ML estimates for materials that may not exist (not simulated directly):

ML-r2SCAN+rVV10 run on tetragonal Ba4Bi4Ge (space group P42/nmc) finished: estimated band gap Eg = 0.00 eV
ML-r2SCAN meta-GGA run on tetragonal CoScSi3 (space group I4mm) finished: estimated band gap Eg = 0.00 eV
ML-r2SCAN+rVV10 run on tetragonal C3Ge6Mo2Tb3V4 (space group I-42m) (remark: 4f levels left out) finished: estimated band gap Eg = 0.00 eV
ML-r2SCAN meta-GGA run on trigonal B11Sm6Zr6 (space group P-31m) (remark: 4f levels left out) finished: estimated band gap Eg = 0.00 eV
ML-r2SCAN meta-GGA run on monoclinic B4LuRu4 (space group P2/m) finished: estimated band gap Eg = 0.00 eV
ML-r2SCAN meta-GGA run on trigonal CoCuInSc (space group P-3m1) finished: estimated band gap Eg = 0.00 eV
ML-r2SCAN+rVV10 run on monoclinic Cr2Li2O7 (space group C2/c) finished: estimated band gap Eg = 2.72 eV
ML-r2SCAN meta-GGA run on rhombohedral Hg2Ir10Ta5V3 (space group R32) finished: estimated band gap Eg = 0.00 eV
ML-r2SCAN meta-GGA run on tetragonal Cr4HfLa11N20 (space group P4) finished: estimated band gap Eg = 0.00 eV
ML-r2SCAN+U run on Ra2Fe2GeO7 (space group P21) finished: estimated band gap Eg = 3.04 eV
ML-r2SCAN+rVV10 run on cubic Ag2Bi4TaTe9 (space group P-43m) finished: estimated band gap Eg = 0.00 eV
ML-r2SCAN meta-GGA run on orthorhombic Al2B2Ir4RuSc12 (space group Immm) finished: estimated band gap Eg = 0.00 eV
ML-r2SCAN+rVV10 run on ScZnAg2F7 (space group Pc) finished: estimated band gap Eg = 2.40 eV
ML-r2SCAN+U run on monoclinic Fe3GaSe6 (space group Cm) finished: estimated band gap Eg = 0.39 eV
ML-r2SCAN+U run on triclinic CMg16O48Ti15 (space group P1) finished: estimated band gap Eg = 3.45 eV
ML-r2SCAN meta-GGA run on monoclinic N4Sn3Sr3 (space group C2/m) finished: estimated band gap Eg = 0.00 eV